Machine-learning estimates, not calculations

| Formula | Functional | Remark | Work of separation [J m-2] |
|---|---|---|---|
| Pnma CoB(001) on Fddd TiSi2(111) | estimated r²SCAN+rVV10 | - | 3.74 |
| K(110) on Sr-ended SrHfO3(101) | estimated r²SCAN+rVV10 | this method failed a lab check: a work of adhesion's change between two substrates | 0.33 |
| cubic Al(111) on top of rhombohedral NaRhO2(0001) | estimated r²SCAN+rVV10 | this method failed a lab check: work of separation | 0.71 |
| Fm-3m Ni(110) on 4H SiC(10-10) | estimated r²SCAN+rVV10 | this method failed a lab check: work of separation | 3.72 |
| P21/c MoO2(100) on I4/mcm W5Si3(101) | estimated r²SCAN+rVV10 | - | 2.41 |
| orthorhombic Ru2Si(010) on top of orthorhombic NiSb2(010) | estimated r²SCAN+rVV10 | - | 2.25 |
| P63/mmc Mg(0001) on Im-3m W(100) | estimated r²SCAN+rVV10 | - | 2.93 |
| hexagonal MoP(10-10) on top of cubic PdCu3(100) | estimated r²SCAN+rVV10 | - | 3.27 |
| Au(001) on TiSi(001) | estimated r²SCAN+rVV10 | this method has passed no lab check, and failed one on pairs that react | 2.73 |
| orthorhombic PtGe(001) on top of cubic LiCl(100) | estimated r²SCAN+rVV10 | this method failed a lab check: work of separation | 0.27 |
| P4/mmm MnPd(110) on R-3m PdCoO2(01-15) | estimated r²SCAN+rVV10 | - | 2.94 |
| tetragonal CoGa3(100) on top of cubic KCl(110) | estimated r²SCAN+rVV10 | this method failed a lab check: work of separation | 0.51 |